amorphous 80.2MgO·11.4B2O3·8.4K2O
functional: ML-r2SCAN
remark: a learned potential made the glass
low-frequency dielectric constant: 8.4

amorphous Sc47W41Ti12 oxide
functional: ML-r2SCAN
remark: a learned potential made the glass
low-frequency dielectric constant: 15.5

amorphous 72La2O3·28Nb2O5
functional: ML-r2SCAN
remark: a learned potential made the glass
low-frequency dielectric constant: 24.6

amorphous In55Zn31Sn9Pt5 oxide
functional: ML-r2SCAN
remark: a learned potential made the glass
low-frequency dielectric constant: 15.4